Machine-learning estimates, not calculations

Calculations on Fe on In's site next to Te on P's site in zinc-blende InP [F-43m] with surrogate HSE06 yield a pair binding energy (Fe_In (q = -1) + Te_P (q = +1) -> (Fe_In-Te_P) (q = 0), energy cost of separating the pair) of 0.63 eV.